Estimates, from a fitted model

# ML-estimated thermal conductivity [W/(m K)]
ordered Co₂Sn₀.₇₅Ge₀.₂₅: 11.7
Cs₃CoF₅ (I4/mcm): 0.88
RbNaO: 1.65
K₂Rb₄TiMn₂F₁₄: 1.12
Ce₆MoO₁₂: 2.38
HfZnO₃: 4.88
cadmium monochloride (CdCl): 1.27
DyZr₆O₅: 12.2
Rb₂SeS₄: 0.78
LiSr₀.₆Ta₀.₄O₃: 1.59
ordered Sn₀.₇₅Ge₀.₂₅S₂: 2.19
Ba₂Ru₇P₄: 11.9
ScNiSb₀.₈Rh₀.₂: 10.0
CdSnSb₂: 3.41
Sn0.96La0.04O1.926: 46.8
Rb₄Br₁.₉₄Cl₀.₀₆O: 0.81